Provenance: each value below was estimated by a machine-learned model emulating the named method, and none was calculated or measured. Some random noise has been added.

The interface segregation energy for vanadium at an interstitial site at the Ge(110) face beneath a layer of TiSi2 (remark: an idealized interface), according to estimated r2SCAN, is -2.8 eV.
Note on Ti(0001) in contact with Ga-ended Ti2GaC(0001) (211 MAX structure) across an interface containing 0.43 ML of Cr (remark: this method has passed no lab check, and failed one on pairs that react): relaxed separation work (lower of the values for leaving the impurity on the film or on the substrate) with estimated r2SCAN+rVV10 is about 3.96 J/m².
The estimated r2SCAN number for the relaxed adhesion energy (work per area to split the interface, minimized over which surface keeps the impurity) of the Rh(001)/A-type sesquioxide-type La2O3(0001) junction incorporating Cl at 1/2 monolayer coverage (remark: not checked against measurements) is 0.3 J/m2.
Note that the estimated HSE06 total binding energy (fully separated minus clustered, neutral charge states throughout) for a single C2Se2V defect in germanium is 5.0 eV.
The entry for an interface holding C at 9.8 atoms per nm² between W(110) and Mo-ended Mo2B(001) (CuAl2 structure) (remark: this method has passed no lab check, and failed one on pairs that react) records the estimated r2SCAN+rVV10 relaxed work of separation as 5.8 J/m².
Property: relaxed work of separation (cost per unit area of detaching the film, with the impurity on the more favourable face); system: an overlayer of TiN(001) on polar orthorhombic hafnia-type HfO2(100) with C at 4.7 atoms per nm² at the buried interface (remark: this method failed a lab check: a work of adhesion's change between two substrates); estimated r2SCAN+rVV10 value: 1.66 J/m².
Our estimated r2SCAN estimate of the segregation energy (final minus initial energy as the dopant leaves the semiconductor interior for the best interface site) for one Cr atom in an interstitial position located at the Si(001)/amorphous Al0.6Si0.4O1.7 boundary (remark: an idealized interface; a learned potential made the glass) is about -0.3 eV.
For S on the Si sublattice sitting between the Sb (arsenic type) film and the SiGe(110) surface (remark: an idealized interface), the estimated r2SCAN interfacial dopant segregation energy is -2.38 eV.
Estimated HSE06 puts the defect binding energy (pair and separate parts all uncharged, positive means bound) for a defect pair in Si (Fd-3m) with substitutional Na next to a single Zr interstitial at 3.0 eV.
The relaxed work of adhesion for the Ni(111)/ZrO2(100) (polar orthorhombic hafnia structure) boundary decorated with N at 0.33 monolayer coverage (remark: this method failed a lab check: a work of adhesion's change between two substrates), according to estimated r2SCAN+rVV10, is 0.8 J/m².
